Estimates for ideal, clean interfaces

hexagonal PtSn (10-10)/tetragonal CuAu (001) interface / ML-estimated r2SCAN+rVV10 / interface separation energy 2.54 J m⁻²
CuZn (110) on B-ended aluminium diboride-type ScB₂ (11−21) / ML-estimated r2SCAN+rVV10 (remark: this method has passed no lab check, and failed one on pairs that react) / work of interfacial separation per unit area 3.2 J m⁻²
Ir (001) on ilmenite-type ZnTiO₃ (10−14) / ML-estimated r2SCAN+rVV10 (remark: this method failed a lab check: a work of adhesion's change between two substrates) / work of interfacial separation per unit area 1.54 J m⁻²
rhombohedral NaTlO₂ (10-14)/trirutile MgSb₂O₆ (100) interface / ML-estimated r2SCAN+rVV10 / interface separation energy 0.43 J m⁻²
fcc Cu (110)/rhombohedral Ga₂O₃ (10-11) interface / ML-estimated r2SCAN+rVV10 (remark: this method failed a lab check: work of separation) / interface separation energy 1.57 J m⁻²
face-centered cubic Ni (111)/orthorhombic FeP₂ (010) interface / ML-estimated r2SCAN+rVV10 (remark: this method failed a lab check: work of separation) / interface separation energy 3.64 J m⁻²
P-3m1 Sc2C(10-10) on C2/m TaSb2(20-1) / ML-estimated r2SCAN+rVV10 / interface separation energy 1.89 J m⁻²
orthorhombic CrB (111)/orthorhombic Sr₂PdO₃ (101) interface / ML-estimated r2SCAN+rVV10 (remark: this method failed a lab check: work of separation) / interface separation energy 0.98 J m⁻²
Ca (001) on Zr-ended orthorhombic perovskite-type SrZrO₃ (010) / ML-estimated r2SCAN+rVV10 (remark: this method failed a lab check: a work of adhesion's change between two substrates) / work of interfacial separation per unit area 1.11 J m⁻²
Pm-3m YAg(110) on P63/m Ti3Se4(10-10) / ML-estimated r2SCAN+rVV10 / interface separation energy 1.96 J m⁻²
fcc Cu (110)/hexagonal SrIn₂P₂ (0001) interface / ML-estimated r2SCAN+rVV10 (remark: this method failed a lab check: work of separation) / interface separation energy 2.4 J m⁻²
I4/mmm Sr3Ti2O7(001) on P-3m1 Tm2O2S(0001) / ML-estimated r2SCAN+rVV10 / interface separation energy 0.84 J m⁻²